All results below come from a machine-learned surrogate that estimates what the named method would give; none is a calculation or measurement. Some random noise has been added.

We consider the Cd(0001)/RhSi(001) (FeSi structure) interface with 1.1e15 H atoms per square centimetre (remark: this method has passed no lab check, and failed one on pairs that react), for which the ML-predicted r2SCAN+rVV10 impurity-modified work of separation is about 0.81 J/m².
This section concerns Sb on a host lattice site at the interface between Rh2Si (Co2Si type) and Si(111) (remark: an idealized interface), whose bulk-to-interface segregation energy in ML-predicted r2SCAN is -0.92 eV.
We consider the interface between In(101) and Hf-ended HfB2(0001) (aluminium diboride structure) containing S at 0.62 monolayer coverage (remark: this method has passed no lab check, and failed one on pairs that react), for which the ML-predicted r2SCAN+rVV10 relaxed adhesion energy (work per area to split the interface, minimized over which surface keeps the impurity) is 0.9 J/m².
The ML-predicted r2SCAN prediction for the best-site segregation energy of substitutional Bi on the Si site at the interface of Si(001) with an overlayer of HfRu (remark: an idealized interface) is -0.9 eV.
System: the Si_P substitutional defect with As occupying one P site as its nearest neighbour in InP (F-43m); functional: ML-predicted HSE06; binding energy (energy released when two neutral defects form a neutral pair): 0.27 eV.
ML-predicted HSE06 predicts the binding energy (neutral pair relative to its separate neutral parts, positive if bound) for a pair of adjacent defects in Si (Fd-3m) comprising an interstitial Ni atom and Ba occupying one Si site to be 1.96 eV.
For reference, the ML-predicted HSE06 binding energy for the 1NN complex of a single Zr interstitial with Hf on the Ge sublattice in SiGe (F-43m) (remark: all defects neutral) is 1.39 eV.
For ScIn3 on Si(001) with the Ti interstitial at the interface (remark: an idealized interface), the ML-predicted r2SCAN dopant segregation energy is about -0.8 eV.
With the ML-predicted HSE06 functional, the binding energy for a complex of the V_Si defect and S substituting for Ge at nearest-neighbour separation in SiGe, ordered as zinc blende (the real alloy is random) (remark: all defects neutral) works out to about 2.4 eV.
The neutral binding energy (referenced to the two isolated neutral defects, positive if pairing is favoured) that ML-predicted HSE06 assigns to a defect pair in bixbyite Sc2O3 with C occupying one Sc site next to substitutional Na on the Sc site is about 4.9 eV.
ML-predicted HSE06 | the Co interstitial bound to a vacant site bordered by four B in substitutional positions in Ge | incremental binding energy (separate cluster and interstitial minus the combined complex, all neutral) | 2.3 eV
Evaluating the pair binding strength (energy by which the neutral pair lies below its separate neutral constituents) for the Br-on-N substitution next to Zn on the Si sublattice in β-Si3N4 with ML-predicted HSE06 gives about 7.0 eV.
